A fitted model's guesses for real and hypothetical materials (not calculations):

Compound & Symmetry & System & Method & E$_{f}$ [eV] \\
\hline
La$_{3}$Ni$_{3}$Bi & P6$_{3}$/m & V$_{Ni}^{0}$ center, Ni-rich conditions & ML-r²SCAN+rVV10 & 0.59 \\
AuZnGe & F$\bar{4}$3m & V$_{Au}^{0}$ center, Au-rich conditions & ML-r²SCAN & 0.94 \\
Ba$_{2}$Ti$_{3}$O$_{8}$ & C2/m & V$_{O}^{0}$ center, O-rich conditions & ML-r²SCAN+rVV10 & 5.68 \\
MgInAlSe$_{4}$ & I$\bar{4}$ & V$_{In}^{0}$ center, In-rich conditions & ML-r²SCAN+rVV10 & 4.64 \\